compound	method	interlayer distance at the interface [Å]
ScPO4 (100) covered by V (110)	ML-r²SCAN+rVV10	1.77
C49-structured TiSi2 (001) covered by Cd (0001)	ML-r²SCAN+rVV10	2.37
Sr-terminated SrHfO3 (101) covered by Pd (111)	ML-r²SCAN+rVV10	2.40
Sr2TiO4 (001) covered by Re (0001)	ML-r²SCAN+rVV10	2.46
LiNbO3 (11−20) covered by Na (110)	ML-r²SCAN+rVV10	1.29
BaWO4 (101) covered by Au (001)	ML-r²SCAN+rVV10	2.58
ZnO (11−20) covered by La (001)	ML-r²SCAN+rVV10	1.60
TiN(001) on TiSi2(001) (C54 structure)	ML-r²SCAN+rVV10	2.15
AlN (10−10) covered by Sb (0001)	ML-r²SCAN+rVV10	2.40
SnO2 (100) covered by RuAl (110)	ML-r²SCAN+rVV10	1.24
corundum-structured Al2O3 (11−20) covered by Ga (010)	ML-r²SCAN+rVV10	1.71
Sn-terminated Zr2SnC (0001) covered by AgMg (110)	ML-r²SCAN+rVV10	2.53
Ga(010) on NiGe(111) (MnP structure)	ML-r²SCAN+rVV10	1.69
zinc blende-structured SiC (110) covered by Os (0001)	ML-r²SCAN+rVV10	1.96
RuAl(110) on BaWO4(101) (scheelite structure)	ML-r²SCAN+rVV10	2.24
corundum-structured Ga2O3 (11−20) covered by Ni (001)	ML-r²SCAN+rVV10	1.49